According to ML-r2SCAN, the (10-10) AlCo7F24 surface (No. 157) has an ionization potential of 8.96 eV.